These notes report only estimates from a machine-learned model of what the named methods would give, not calculations or measurements. Some random noise has been added.

Estimated pairwise binding energy for a defect pair in hafnon, HfSiO4 with an interstitial Mn atom next to Al at an interstitial site (remark: all defects neutral) (ML-predicted HSE06): -0.3 eV.
Note on the 1NN complex of a single Fe adatom with one Re atom in place of a host W atom in monolayer WSe2: pairing energy (isolated neutral defects minus neutral pair, positive if bound) with ML-predicted HSE06 is 1.65 eV.
For monolayer MoS2 with a vacancy left by a missing Mo atom sitting right next to the Bi_S substitutional defect, the pair binding energy (energy of the isolated neutral defects minus that of the neutral pair) at the ML-predicted HSE06 level of theory is 2.2 eV.
Here the binding energy (drop in energy from two distant neutral defects to one neutral pair) for the 1NN complex of Hf at an interstitial site with an interstitial Li atom in zinc-blende InP is given by ML-predicted HSE06 as 0.4 eV.
If you need the binding energy (drop in energy from two distant neutral defects to one neutral pair) for the Se-on-Te substitution as a nearest neighbour of an extra B atom between lattice sites in zinc-blende CdTe, ML-predicted HSE06 gives about 1.0 eV.
Based on ML-predicted HSE06, the pairwise binding energy for Be at a site normally held by Ga immediately neighbouring one Pt atom in an interstitial position in GaN (P63mc) (remark: all defects neutral) is estimated at 3.9 eV.
Property: neutral-pair binding energy (positive when the pair is more stable than its separate neutral parts); system: Bi occupying one N site adjacent to one Ru atom in place of a host N atom in Si2N2O; ML-predicted HSE06 value: about 1.2 eV.
When the 1NN complex of the N vacancy with one vanadium atom in place of a host B atom in bulk hexagonal BN (remark: all defects neutral) is treated with ML-predicted HSE06, the pair binding energy is 3.89 eV.
When a complex of a vacancy left by a missing Sc atom and the Sc vacancy at nearest-neighbour separation in Sc2O3 (remark: all defects neutral) is treated with ML-predicted HSE06, the pair binding energy is about 0.41 eV.
Density functional theory with ML-predicted HSE06 puts the neutral-pair binding energy (positive when the pair is more stable than its separate neutral parts) for the 1NN complex of the Mo interstitial with a single Ta interstitial in SiC (P63mc) at 3.1 eV.
With exchange and correlation described by ML-predicted HSE06, the binding energy (cost of moving the two defects far apart, all species neutral) for the product of a single Ag interstitial falling into the V_B defect in BN (P63/mmc) is 6.82 eV.
Entry for a defect pair in wurtzite ZnO with substitutional Cd on the Zn site next to one Te atom in place of a host O atom: ML-predicted HSE06 binding energy (separated minus paired, all defects neutral) = 0.4 eV.
Turning to a single Au adatom next to one Li atom adsorbed on the sheet in monolayer MoTe2, the ML-predicted HSE06 neutral-pair binding energy (positive when the pair is more stable than its separate neutral parts) amounts to about 1.57 eV.
Within the ML-predicted HSE06 approximation, the binding energy (drop in energy from two distant neutral defects to one neutral pair) for the first-neighbour pair formed by one Si atom in place of a host O atom and Zn at an interstitial site in tetragonal SrTiO3 takes the value 1.73 eV.
The defect-defect binding energy that ML-predicted HSE06 assigns to a complex of the S interstitial and an interstitial Cu atom at nearest-neighbour separation in zinc-blende GaAs (remark: all defects neutral) is 1.10 eV.
